- strontium zinc oxide (SrZnO2) (Pnma, No. 62): ML-r2SCAN electronic permittivity by r2SCAN 3.84